compound, method, remark, result
MgBe₂N₂(10-11) [P-3m1]/TiO(20-1) [C2/m], ML-r2SCAN+rVV10, this method failed a lab check, separation work 1.72 J/m^2
InGaO₃(10-12) [P6₃/mmc] deposited on PbZrO₃(100) [Pbam], ML-r2SCAN+rVV10 with HSE06 band edges, -, valence band offset of InGaO₃ with respect to PbZrO₃ -2.38 eV